formula  symmetry  theory  remark  highest zone-center phonon frequency [cm⁻¹]
cubic Be7Si  Fm-3m  ML-r2SCAN  without LO-TO splitting  670
Ba2Ag2TeSF2  Pmm2  ML-r2SCAN  without LO-TO splitting  272
tetragonal PtGaSO6  I-4m2  ML-r2SCAN  without LO-TO splitting  1062
monoclinic Bi3AsTe2  C2/c  ML-r²SCAN+rVV10  without LO-TO splitting  155
monoclinic FrCsLi4Ga2S8  Cc  ML-r2SCAN  without LO-TO splitting  499
triclinic MgNi3H6  P-1  ML-r2SCAN  without LO-TO splitting  1849
triclinic ditungsten nitride  P-1  ML-r2SCAN  without LO-TO splitting  636
K3Ba4Li2Pu3O16  R3  ML-r²SCAN+U  without LO-TO splitting  747
hexagonal Ac(OH)3  P63/m  ML-r2SCAN  without LO-TO splitting  3775
monoclinic Cs2Rb2VCu3O6  P21/c  ML-r²SCAN+U  without LO-TO splitting  865
KRb2AlF6  Fm-3m  ML-r2SCAN  without LO-TO splitting  611
orthorhombic Ac4Be3O9  Aem2  ML-r²SCAN+U  without LO-TO splitting  897